- ordered Hg0.2Zn0.8S (No. 160), F on the S site: an ML model of the study of a defect (r2SCAN+rVV10, against HSE06's band edges) (remark: further charges may be stable) defect formation energy (DFE) with E_F at the center of the band gap, under defect-favoring growth conditions 1.08 eV
- CaLaAuTe3 (Cmcm): ML-GW (G0W0 from r2SCAN) predicted band gap E_g 1.69 eV
- CaTi2N3 (Immm), (010) surface: ML-RPBE E_ad of H using RPBE -0.17 eV
- Na2Ti2MnCo2NiF16 (No. 160): ML-r2SCAN+U predicted band gap E_g 2.02 eV
- C10H10N2O8S2Zn (No. 2): ML-r2SCAN+rVV10 bulk modulus B_0 23.7 GPa
- La4O4Se3 (No. 38), at 300 K: ML-DFT-r2SCAN κ_L (isotopically pure) 4.5 W m-1 K-1
- AgCd2TlSe4(001) surface (No. 121): ML-r2SCAN+rVV10 surface formation energy 0.45 J/m^2
- NbAs2(001) (C2/m) contact on Rb2TeCl6(111) (Fm-3m): ML-r2SCAN+rVV10 with HSE06 band edges (remark: this method failed a lab check) n-type SBH 0.57 eV
- Na2ZnGeS4(010) surface (No. 7): ML-DFT-r2SCAN ionization potential (IP) 5.87 eV
- Ba3AlP3 (No. 64), P interstitial: ML-DFT-HSE06 (remark: further charges may be stable) transition level ε(0/-) measured from the VBM 0.88 eV
- LaLuO3/KTaO3 heterostructure on a (001) BiScO3 substrate: an ML model of a dielectric-dependent hybrid with spin–orbit coupling (remark: this method failed a lab check) ΔE_v (first layer relative to the second layer) 0.38 eV
- SrHfAlAgO5 (P-1): ML-DFT-HSE06 predicted band gap E_g 3.55 eV